Learned estimates of DFT results (not first-principles results):

Ba2Ni2Au2F (I4/mmm) by ML-r²SCAN+rVV10 → C44 24 GPa
Ge4 Nb3 Y2 (P2$_1$/c) by ML-DFT-r2SCAN → imaginary part of the dielectric constant due to interband transitions at 2 eV 18
InGa3As4 (P-43m), Si on Ga's site by ML-DD-RSH-CAM (remark: further charges may be stable) → (+/0) level's depth below the conduction band minimum 0.0 eV
In4 La1 Mg1 Rh4 (I4/mmm) by ML-DFT-r2SCAN → r.m.s. Fermi speed 4.8 ×10⁵ m/s